Estimated by a model fitted to DFT

cubic TbHg(111)/C11b TaNi2(110) interface by ML-predicted r2SCAN+rVV10 → work of separation 3.11 J/m²
tetragonal Ta5Ge3(110)/cubic Nb3Pt(110) interface by ML-predicted r2SCAN+rVV10 → work of separation 5.15 J/m²
Cu3Au-type VIr3(100)/hexagonal GaN(10-10) interface by ML-predicted r2SCAN+rVV10 (remark: this method failed a lab check: work of separation) → work of separation 3.29 J/m²
P4/nmm InBi(102) on Pm-3m NiAl(110) by ML-predicted r2SCAN+rVV10 → work of separation 1.39 J/m²
body-centered cubic Mo(111)/rhombohedral RbTmS2(10-11) interface by ML-predicted r2SCAN+rVV10 (remark: this method failed a lab check: work of separation) → work of separation 1.35 J/m²
Fm-3m K2Pt(110) on F-43m ZnS(110) by ML-predicted r2SCAN+rVV10 → work of separation 0.82 J/m²
Pm-3m AuZn(110) on Fm-3m NbN(100) by ML-predicted r2SCAN+rVV10 → work of separation 1.66 J/m²
P63/mmc MoS2(0001) on Pmc21 AlInN2(100) [wurtzite (11-20)] by ML-predicted r2SCAN+rVV10 → work of separation 0.46 J/m²
hexagonal YCu5(10-10)/face-centered cubic Al(111) interface by ML-predicted r2SCAN+rVV10 → work of separation 2.48 J/m²
tetragonal Zr5Te4(100)/tetragonal Hf3Ge2(100) interface by ML-predicted r2SCAN+rVV10 → work of separation 1.36 J/m²
tetragonal MoSi2(101)/orthorhombic Nb3B4(101) interface by ML-predicted r2SCAN+rVV10 → work of separation 4.4 J/m²
AgMg(110) on N-ended TaN(0001) (tungsten carbide structure) by ML-predicted r2SCAN+rVV10 (remark: this method has passed no lab check, and failed one on pairs that react) → work of separation 3.34 J/m²